Estimated by a model fitted to DFT

Q: What does ML-estimated HSE06 give for the Al–In complex ($\mathrm{Al_{Zr}}$–$\mathrm{In_{Zr}}$) in baddeleyite (O$_{2}$Zr)?
A: The binding energy (positive if they attract) (Al_Zr(0) + In_Zr(0) → Al_Zr–In_Zr(0)) is 1.53 eV.

Q: What does surrogate HSE06 give for the As–Y complex ($\mathrm{As_{O}}$–$\mathrm{Y_{Hf}}$) in m-HfO$_{2}$?
A: The binding energy (positive if they attract) (As_O(+1) + Y_Hf(-1) → As_O–Y_Hf(0)) is 0.47 eV.

Q: What does surrogate HSE06 give for the P–P complex ($\mathrm{P_{Ga}}$–$\mathrm{P_{O}}$) in beta-Ga$_{2}$O$_{3}$?
A: The binding energy (positive if they attract) (Fermi level at the conduction band's bottom) is 1.11 eV.

Task: estimate the ML-estimated HSE06 result for the C–Cr complex ($\mathrm{C_{Si}}$–$\mathrm{Cr_{i}}$) in 4H-CSi.
Answer: binding energy (positive if they attract) (Fermi level at the valence band's top) 1.63 eV

Task: estimate the surrogate HSE06 result for the Ga–K complex ($\mathrm{Ga_{i}}$–$\mathrm{K_{i}}$) in wurtzite GaN (P6$_{3}$mc).
Answer: binding energy (positive if they attract) (Ga_i(+3) + K_i(+1) → Ga_i–K_i(+4)) -1.03 eV

Q: What does estimated HSE06 give for the B–Co complex ($\mathrm{B_{Ga}}$–$\mathrm{Co_{i}}$) in ZB AsGa?
A: The binding energy (positive if they attract) (between neutral defects) is 0.07 eV.

Task: estimate the estimated HSE06 result for La on Zn's site next to Mg on Zn's site in wurtzite ZnO (P63mc).
Answer: binding energy (positive if they attract) (La_Zn(+1) + Mg_Zn(0) → La_Zn–Mg_Zn(+1)) 0.02 eV

Task: estimate the surrogate HSE06 result for the Ge–Be complex ($\mathrm{Ge_{Si}}$–$\mathrm{Be_{i}}$) in α-quartz O$_{2}$Si (P3$_{2}$21).
Answer: binding energy (positive if they attract) (Ge_Si(-1) + Be_i(0) + e⁻ → Ge_Si–Be_i(-2)) 1.29 eV